Machine-learning estimates for real and hypothetical materials

ML-r2SCAN with hybrid band edges predicts that an amorphous Sc2O3/GaN stack (remark: a learned potential made the glass; this method failed a lab check) has a conduction band offset (Sc2O3 minus GaN) of 1.66 eV.
ML-r2SCAN with hybrid band edges predicts that amorphous Ta0.9B0.1O2.4 on InAlAs2 (remark: a learned potential made the glass; this method failed a lab check) has a conduction band offset (Ta0.9B0.1O2.4 minus InAlAs2) of 0.90 eV.
ML-r2SCAN with hybrid band edges predicts that an amorphous B0.9Mg0.1O1.45/4H-SiC stack (remark: a learned potential made the glass; this method failed a lab check) has a conduction band offset (B0.9Mg0.1O1.45 minus 4H-SiC) of 3.31 eV.
ML-r2SCAN with hybrid band edges predicts that an amorphous Ba0.7Zr0.3O1.3/4H-SiC stack (remark: a learned potential made the glass; this method failed a lab check) has a conduction band offset (Ba0.7Zr0.3O1.3 minus 4H-SiC) of -0.06 eV.